Pb5Hf3Ti2O15 (space group Cm); ML-HSE06 hybrid DFT; predicted smallest direct gap including spin–orbit coupling (SOC) 3.68 eV
ordered AgIn0.5Ga0.5O2 (space group I-4); ML-HSE06 hybrid DFT; predicted smallest direct gap including spin–orbit coupling (SOC) 1.08 eV
MgZn2TeO6 (space group C2/c); ML-r2SCAN meta-GGA; predicted smallest direct gap including spin–orbit coupling (SOC) 2.54 eV
TlGaSiS4 (space group Pnma); ML-HSE06 hybrid DFT; predicted smallest direct gap including spin–orbit coupling (SOC) 3.40 eV
Cs2LiRhI6 (space group P-3m1); ML-r2SCAN+rVV10; predicted smallest direct gap including spin–orbit coupling (SOC) 1.20 eV
Ca3CS2O3 (space group P21/c); ML-HSE06 hybrid DFT; predicted smallest direct gap including spin–orbit coupling (SOC) 4.29 eV
Ca5Sn2HIBr12 (space group C2); ML-r2SCAN+rVV10; predicted smallest direct gap including spin–orbit coupling (SOC) 3.33 eV
GaTeI (space group Pca21); ML-HSE06 hybrid DFT; predicted smallest direct gap including spin–orbit coupling (SOC) 2.26 eV
Ba-Sr-Ag-Bi compound Ba4Sr3Ag2Bi4 (space group P1); ML-r2SCAN+rVV10; predicted smallest direct gap including spin–orbit coupling (SOC) 0.40 eV
Zr2Mn3Tl2SnS9 (space group P1); ML-r2SCAN+rVV10; predicted smallest direct gap including spin–orbit coupling (SOC) 1.20 eV
K6InTe4Cl (space group P63mc); ML-r2SCAN+rVV10; predicted smallest direct gap including spin–orbit coupling (SOC) 2.31 eV
Ag2IrO3 (space group C2/c); ML-GW (G0W0@r2SCAN); predicted smallest direct gap including spin–orbit coupling (SOC) 0.74 eV
KNa3Li2AlAs3 (space group P-1); ML-HSE06 hybrid DFT; predicted smallest direct gap including spin–orbit coupling (SOC) 1.66 eV
potassium tin bromide K2SnBr6 (space group Fm-3m); ML-HSE06 hybrid DFT; predicted smallest direct gap including spin–orbit coupling (SOC) 2.19 eV
NaAg2SbSe4 (space group I-4); ML-HSE06 hybrid DFT; predicted smallest direct gap including spin–orbit coupling (SOC) 1.03 eV
Ge3H13Cl2N3OPt (space group P-1); ML-r2SCAN+rVV10; predicted smallest direct gap including spin–orbit coupling (SOC) 2.61 eV